# Neural-network predictions for real and hypothetical materials (not calculations)

DyNiPtO4 [P21/c], O migration by the vacancy mechanism, path: the easiest; ML-r2SCAN+U on a learned potential's paths; diffusion energy barrier 1.2 eV
CsSi₂O₄(OH)·H₂O [Fdd2]; ML-r2SCAN meta-GGA; εs 5.8